compound  symmetry  case  method  remark  result
Ba14Ga12Ge23  P-1  -  ML-r2SCAN, quasi-harmonic to first order  -  direction-averaged linear expansion coefficient α_L(300 K) computed with the r2SCAN functional 14.5 ×10⁻⁶ K⁻¹
melt-quenched amorphous SiSeS (atomic ratio Si:Se:S = 17:71:12)  -  -  ML-r2SCAN+D3  a learned potential made the glass  estimated band gap E_g excluding band-tail states 1.91 eV
P3 Ti5  #62  -  ML-DFT (PBEsol)  -  room-temperature resistivity 160 μΩ·cm
Al1 O4 Sb1(100) slab  #33  -  ML-r2SCAN meta-GGA  -  γ_surf 1.59 J/m2
CdTa/a-Al2O3 interface  -  -  ML-r2SCAN meta-GGA  a learned potential made the glass  work of adhesion W_ad for rigid separation 0.74 J/m2
bilayer AgGaV2Se6  -  -  ML-r2SCAN+rVV10  this method failed a lab check  separation energy per unit area 0.356 J/m2
ordered Mg6Al0.5In1.5SnIr3  #107  -  ML-r2SCAN meta-GGA  -  Drude plasma frequency 3.46 eV
BaPbSi2O6  Cmcm  Si on Ba's site  ML-HSE06 hybrid DFT  further charges may be stable  trap level E_t − E_v (1-/0) 4.34 eV
Au1 Ba2 Ge1  #11  -  ML-r2SCAN meta-GGA  -  estimated VBM–CBM gap 0.00 eV
Sb2SiSe5  Cmc21  -  ML-r2SCAN+rVV10  -  bulk modulus 22.9 GPa
1L-BiOBr on a Tl(10-10) electrode  -  -  ML-r2SCAN+rVV10  -  work of adhesion W_adh for rigid separation 0.31 J/m2
N1 P3 Sr6  #1  -  ML-r2SCAN+rVV10  -  effective mass of holes 2.39 m_0